amorphous HfO2 covered by largely disordered Mg3Mo by ML-r2SCAN (remark: a learned potential made the glass; this method failed a lab check) → metal gate effective work function 3.44 eV
La2PdPt4Si3 (P-4m2) by ML-r2SCAN → plasma frequency ω_p 4.05 eV
Ti4GaAl (P4/mmm) by ML-r2SCAN → direction-averaged coefficient of linear thermal expansion (CLTE) at 300 K 9.1 ×10⁻⁶ K⁻¹
AgCd2BTe4 (Cm), (11-1) surface by ML-r2SCAN → surface energy 0.20 J/m²
film of cubic BaS(100) on tetragonal Pb2ZrTiO6(110) [perovskite (100)] by ML-r2SCAN+rVV10 with HSE06 band edges → valence band offset (film relative to the substrate) 0.69 eV
ordered Hf0.4Zr0.6NCl (Cc), for T = 300 K by ML-r2SCAN+rVV10 → monoisotopic lattice thermal conductivity 5.6 W/(m K)
SrMg5Sb4 (P-3m1), (0001) surface by ML-r2SCAN+rVV10 → ionization potential (IP) 4.20 eV
Na24Lu7BiBr48 (P-1) by ML-r2SCAN → electronic contribution to the dielectric constant from r2SCAN 3.06
MgGeTeO6 (P312), (2-1-12) surface, from the bulk band edges by ML-HSE06 → ionization potential (IP) 9.25 eV
ordered K0.75Na0.25FeO2 (I-42d) by ML-GW (G0W0@r2SCAN) → predicted band gap 4.37 eV
RaGaBO4 (C2) by ML-r2SCAN → electronic contribution to the dielectric constant from r2SCAN 3.11
amorphous ZrO2 covered by Pt3Zr by ML-r2SCAN (remark: a learned potential made the glass) → unrelaxed work of separation 2.32 J/m²
CuIn5S8 (P-42m), one copper and one sulfur atom with their lattice sites swapped, charge: 0 by ML-r2SCAN+rVV10 → energy cost of swapping two nearby atoms 2.33 eV
monolayer MoSSe (Se side down)/NiTe2 interface by ML-r2SCAN+rVV10 → unrelaxed work of separation W_sep 0.30 J/m²
Ru3As2O12 (Pbcn), (100) surface by ML-r2SCAN → r2SCAN E_ad(CO) -0.98 eV
ordered Mg0.375Zn0.5Cd0.125As2 (P2_1/c) by ML-r2SCAN → predicted band gap 0.86 eV